Neural-network predictions for known or invented materials (not calculations):

[an ML model of a dielectric-dependent hybrid with spin–orbit coupling] interface of PbHfO3 with KTa0.5Nb0.5O3, coherently strained to (001)-oriented SrTiO3 (remark: this method failed a lab check): CBO (KTa0.5Nb0.5O3 − PbHfO3) = -0.7 eV